{"compound": "MgZn2O3", "space_group": "Imm2", "system": "300 K", "method": "ML-r2SCAN", "frequency below which phonons contribute 50% of κ_L [cm-1]": 74.2}
{"compound": "InCoO(PO4)", "space_group": "P21/c", "system": "at 300 K", "method": "ML-r2SCAN+U", "frequency below which phonons contribute 50% of κ_L [cm-1]": 54.2}
{"compound": "Ba6PbO8", "space_group": "Fm-3m", "system": "300 K", "method": "ML-r2SCAN", "frequency below which phonons contribute 50% of κ_L [cm-1]": 40.2}
{"compound": "W(TaO4)F", "space_group": "C2/c", "system": "300 K", "method": "ML-r2SCAN+U", "frequency below which phonons contribute 50% of κ_L [cm-1]": 73.3}
{"compound": "Mg8SnN6", "space_group": "P63/mcm", "system": "300 K", "method": "ML-r2SCAN", "frequency below which phonons contribute 50% of κ_L [cm-1]": 73.6}
{"compound": "CoTi(PO4)2", "space_group": "P-1", "system": "300 K", "method": "ML-r2SCAN+U", "frequency below which phonons contribute 50% of κ_L [cm-1]": 64.3}
{"compound": "ZnMgNiF6", "space_group": "C2/c", "system": "at 300 K", "method": "ML-r2SCAN+U", "frequency below which phonons contribute 50% of κ_L [cm-1]": 67.9}
{"compound": "Dy4PdPtS10", "space_group": "Pmn21", "system": "300 K", "method": "ML-r2SCAN", "frequency below which phonons contribute 50% of κ_L [cm-1]": 42.6}
{"compound": "Sr2AuN", "space_group": "R3m", "system": "300 K", "method": "ML-r2SCAN", "frequency below which phonons contribute 50% of κ_L [cm-1]": 54.6}
{"compound": "Pr2Se2SO9", "space_group": "P-1", "system": "at 300 K", "method": "ML-r2SCAN", "frequency below which phonons contribute 50% of κ_L [cm-1]": 43.3}
{"compound": "CsNbO3", "space_group": "P21/c", "system": "300 K", "method": "ML-r2SCAN", "frequency below which phonons contribute 50% of κ_L [cm-1]": 45.9}
{"compound": "PdF2", "space_group": "P-421m", "system": "300 K", "method": "ML-r2SCAN+rVV10", "frequency below which phonons contribute 50% of κ_L [cm-1]": 64.0}
{"compound": "CsPOS2", "space_group": "Pnna", "system": "300 K", "method": "ML-r2SCAN", "frequency below which phonons contribute 50% of κ_L [cm-1]": 30.8}
{"compound": "Pt2Sc2O7", "space_group": "Fd-3m", "system": "at 300 K", "method": "ML-r2SCAN", "frequency below which phonons contribute 50% of κ_L [cm-1]": 63.2}
{"compound": "Y2HgSiTe2Se2", "space_group": "Fmm2", "system": "300 K", "method": "ML-r2SCAN+rVV10", "frequency below which phonons contribute 50% of κ_L [cm-1]": 44.5}
{"compound": "AgAuZnSiTe4", "space_group": "I-4", "system": "300 K", "method": "ML-r2SCAN+rVV10", "frequency below which phonons contribute 50% of κ_L [cm-1]": 32.1}
{"compound": "Rb2GeOSeS", "space_group": "C2/m", "system": "at 300 K", "method": "ML-r2SCAN+rVV10", "frequency below which phonons contribute 50% of κ_L [cm-1]": 30.7}
{"compound": "CaZn2O3", "space_group": "Imm2", "system": "at 300 K", "method": "ML-r2SCAN", "frequency below which phonons contribute 50% of κ_L [cm-1]": 71.6}
{"compound": "ordered Mg0.5Cd0.5S", "space_group": "Amm2", "system": "300 K", "method": "ML-r2SCAN+rVV10", "frequency below which phonons contribute 50% of κ_L [cm-1]": 38.4}
{"compound": "Ca2FeTlO5", "space_group": "P21", "system": "at 300 K", "method": "ML-r2SCAN+U", "frequency below which phonons contribute 50% of κ_L [cm-1]": 50.9}
{"compound": "HgMgTe2", "space_group": "Pnma", "system": "at 300 K", "method": "ML-r2SCAN+rVV10", "frequency below which phonons contribute 50% of κ_L [cm-1]": 23.1}
{"compound": "RbMgNaSe2", "space_group": "Cmme", "system": "300 K", "method": "ML-r2SCAN+rVV10", "frequency below which phonons contribute 50% of κ_L [cm-1]": 46.9}
{"compound": "KSmBeF6", "space_group": "P21/m", "system": "at 300 K", "method": "ML-r2SCAN", "frequency below which phonons contribute 50% of κ_L [cm-1]": 45.3}
{"compound": "alumotantite (AlTaO4)", "system": "300 K", "method": "ML-r2SCAN", "frequency below which phonons contribute 50% of κ_L [cm-1]": 81.2}
{"compound": "BiGaO3", "space_group": "R-3", "system": "at 300 K", "method": "ML-r2SCAN", "frequency below which phonons contribute 50% of κ_L [cm-1]": 38.5}
{"compound": "ordered Hf0.5Ti0.5ZnCF9", "space_group": "P-1", "system": "300 K", "method": "ML-r2SCAN", "frequency below which phonons contribute 50% of κ_L [cm-1]": 39.1}
{"compound": "CaCuScSe3", "space_group": "Cmcm", "system": "at 300 K", "method": "ML-r2SCAN", "frequency below which phonons contribute 50% of κ_L [cm-1]": 50.3}
{"compound": "CsBaHfTaO6", "space_group": "Cmcm", "system": "at 300 K", "method": "ML-r2SCAN", "frequency below which phonons contribute 50% of κ_L [cm-1]": 68.5}
{"compound": "BGaAs2", "space_group": "I-42d", "system": "at 300 K", "method": "ML-r2SCAN+rVV10", "frequency below which phonons contribute 50% of κ_L [cm-1]": 69.1}
{"compound": "Ba3B6O11F2", "space_group": "P21", "system": "300 K", "method": "ML-r2SCAN", "frequency below which phonons contribute 50% of κ_L [cm-1]": 49.4}
{"compound": "InSeI", "space_group": "P21/c", "system": "300 K", "method": "ML-r2SCAN+rVV10", "frequency below which phonons contribute 50% of κ_L [cm-1]": 22.6}
{"compound": "W3MoSe8", "space_group": "P-6m2", "system": "at 300 K", "method": "ML-r2SCAN+rVV10", "frequency below which phonons contribute 50% of κ_L [cm-1]": 69.1}